Surrogate-model predictions

* diamond-cubic Ge [Fd-3m], Al_Ge-O_Ge complex: ML-estimated HSE06 charge-conserving binding energy for Al_Ge(-1) + O_Ge(+2) → Al_Ge–O_Ge(+1) 1.57 eV
* zincite (ZnO), Be on Zn's site next to F on O's site: estimated HSE06 binding energy in the neutral charge state 0.21 eV
* wurtzite GaN, first-neighbour pair formed by an extra Be atom between lattice sites and N at an interstitial site: estimated HSE06 neutral complex dissociation energy 3.25 eV
* monoclinic ZrO2 [P21/c], substitutional Hf on the Zr sublattice paired with Sn replacing a Zr atom: ML-predicted HSE06 binding energy (positive if they attract) (Hf_Zr(0) + Sn_Zr(0) → Hf_Zr–Sn_Zr(0)) 0 eV
* zircon, ZrSiO4, Re at a site normally held by Zr directly beside interstitial Co: ML-estimated HSE06 stabilization energy of the pair in Re_Zr(+3) + Co_i(+3) → Re_Zr–Co_i(+6) -2.37 eV
* ferroelectric orthorhombic HfO2, Be at a site normally held by Hf with a single Be interstitial as its nearest neighbour: ML-HSE06 stabilization energy of the pair in Be_Hf(0) + Be_i(+2) → Be_Hf–Be_i(+2) 1.41 eV
* InGaZnO4 [P2/m], 1NN complex of Li on the Zn sublattice with Cr at an interstitial site, an ordered alloy: ML-HSE06 binding energy associated with Li_Zn(0) + Cr_i(+3) → Li_Zn–Cr_i(+3) 1.78 eV
* α-SnO, As occupying one O site and a single W atom replacing Sn side by side: estimated HSE06 binding energy with pair and constituents neutral 1.33 eV
* zinc-blende SiGe, nearest-neighbor pair of P replacing a Si atom and Au in place of one Si atom, an ordered alloy: estimated HSE06 complex binding energy with E_F at mid-gap 0.44 eV
* 2H-MoS2, As on S's site next to W on Mo's site: ML-estimated HSE06 binding energy (positive if they attract) (Fermi level at the conduction band's bottom) -0.06 eV
* bulk hexagonal BN, In on B's site next to a vacancy of B: estimated HSE06 binding energy for In_B(0) + v_B(-1) → In_B–v_B(-1) 2.45 eV
* diamond cubic silicon [Fd$\bar{3}$m, #227], substitutional silver impurity complexed with the vanadium interstitial: ML-predicted HSE06 hybrid DFT E$_{b}$ for E$_{F}$ = E$_{v}$ + E$_{g}$/2 (energy released on pairing) 1.63 eV
* zinc-blende GaAs [F-43m], Si replacing an As atom beside a Hf atom occupying a Ga site: surrogate HSE06 binding energy of the pair in charge state 0 0.41 eV
* Hf0.5Zr0.5O2 in hafnia's polar orthorhombic form, with Hf and Zr in alternate (001) planes, F_O-In_Zr pair: ML-HSE06 binding energy of the pair in charge state 0 0.43 eV
* 2H-AlN, silicon substituting for aluminum beside gallium on the nitrogen site: ML-predicted HSE06 pair binding energy (Ga_N(+1) + Si_Al(+1) → Ga_N–Si_Al(+2)) 0 eV
* bixbyite In2O3 [Ia-3], Ca_In substitutional defect paired with interstitial H at nearest-neighbour distance: surrogate HSE06 binding energy for Ca_In(0) + H_i(+1) → Ca_In–H_i(+1) 0.46 eV